Estimates for ideal, clean interfaces

formula  functional  remark  interfacial work of separation [J/m^2]
P63/mmc V2AlC(0001) on Pnma LaAsTe(101)  estimated r2SCAN+rVV10  this method failed a lab check: work of separation  2.3
Ca₂Ga₂O₅ (010) on a RuP₂ (010) substrate  estimated r2SCAN+rVV10  -  1.36
P63/mmc Tl(10-10) on P63/mmc Ru(0001)  estimated r2SCAN+rVV10  -  2.31
F-43m CuCl(100) on P-3m1 CaMg2As2(0001)  estimated r2SCAN+rVV10  -  1.05
Y₂C (0001) on a Sm (0001) substrate  estimated r2SCAN+rVV10  -  2.01
R32 Ni3Se2(10-11) on Fm-3m CaS(100)  estimated r2SCAN+rVV10  this method failed a lab check: work of separation  0.85
Cmcm Y3Ge4(001) on Pnma Pt2Ge3(100)  estimated r2SCAN+rVV10  -  2.51
Nb₅Se₄ (100) on a CeO₂ (111) substrate  estimated r2SCAN+rVV10  this method failed a lab check: work of separation  0.81
Rh (110) on a PbTi₃O₇ (100) substrate  estimated r2SCAN+rVV10  this method failed a lab check: work of separation  1.37
LaH₂ (110) on a Ba₂ZrO₄ (001) substrate  estimated r2SCAN+rVV10  this method failed a lab check: work of separation  0.66
Dy (0001) on a MoC (10-11) substrate  estimated r2SCAN+rVV10  -  3.52
Nb₃Sn (110) on a TbHg (110) substrate  estimated r2SCAN+rVV10  -  3.09
hexagonal BN (0001) on an AlP (111)A substrate  estimated r2SCAN+rVV10  -  0.36
CaAgP (10-10) on a SrCuAs (11-20) substrate  estimated r2SCAN+rVV10  -  1.89
Pd₂B (110) on a tetragonal PbTiO₃ (100) substrate  estimated r2SCAN+rVV10  this method failed a lab check: work of separation  1.19
TiB₂ (0001) on a PdSb₂ (111) substrate  estimated r2SCAN+rVV10  -  3.52
ZrRu (100) on a TaRu (111) substrate  estimated r2SCAN+rVV10  -  5.47
NdSe (100) on a Cu₆Sn₅ (110) substrate  estimated r2SCAN+rVV10  -  1.43
HfW₂ (110) on a TaIr₃ (110) substrate  estimated r2SCAN+rVV10  -  6.8
Pt(001) on TiSi(001) (FeB structure)  estimated r2SCAN+rVV10  this method has passed no lab check, and failed one on pairs that react  4.97
WN (10-10) on a MnF₂ (101) substrate  estimated r2SCAN+rVV10  this method failed a lab check: work of separation  1.04
Pmn21 Te2SO7(010) on P42/nmc HgI2(001)  estimated r2SCAN+rVV10  -  0.1
LaCu₂ (0001) on a cubic HfO₂ (111) substrate  estimated r2SCAN+rVV10  this method failed a lab check: work of separation  1.17
Ta₂C (0001) on a cubic BN (111)B substrate  estimated r2SCAN+rVV10  this method failed a lab check: work of separation  3.1